These calculated values have been blurred a little, so none is exact

1. zinc-blende GaSb, 1NN complex of a vacancy on the Ga sublattice with the Si-on-Sb substitution: approximate HSE06 (remark: Si_Sb–v_Ga can rearrange into a lower defect) association energy for Si_Sb(-1) + v_Ga(-1) → Si_Sb–v_Ga(-2) -0.48 eV
2. diamond cubic Si in Fd-3m, Ge on Si's site next to S on Si's site: approximate HSE06 binding energy in the neutral charge state 0.28 eV
3. sinoite (Si2N2O), C_N substitution paired with N at an O site: approximate HSE06 binding energy of the +1 complex 0.62 eV
4. cubic Y2O3, complex of a Hf_Y substitution and Si on the Y site: approximate HSE06 Fermi-level-dependent binding energy at mid-gap -0.49 eV
5. zinc-blende CdTe, V_Cd defect with the V_Cd defect as its nearest neighbour: approximate HSE06 (remark: v_Cd–v_Cd(0) can rearrange into a lower defect; the host may rearrange around v_Cd–v_Cd(0); v_Cd–v_Cd can rearrange into a lower defect) binding energy (Fermi level at the valence band's top) 1.12 eV
6. β-Ga2O3, complex of Zr on the Ga site and Zr replacing a Ga atom: approximate HSE06 binding energy with pair and constituents neutral -0.25 eV
7. α-quartz SiO2 in P3221, carbon on the oxygen site next to germanium replacing a silicon atom: approximate HSE06 (remark: C_O–Ge_Si can rearrange into a lower defect) binding energy for E_F pinned at the conduction band's bottom 0.25 eV
8. crystalline InGaZnO4, with Ga and Zn ordered in rows, Mg_Zn-V_Zn pair: approximate HSE06 (remark: the host may rearrange around Mg_Zn–v_Zn(+1); a lower state of Mg_Zn–v_Zn(+1) may be missing; the host may rearrange around v_Zn(+1); a lower state of v_Zn(+1) may be missing) binding energy (attraction positive) for Mg_Zn(0) + v_Zn(+1) → Mg_Zn–v_Zn(+1) 0.2 eV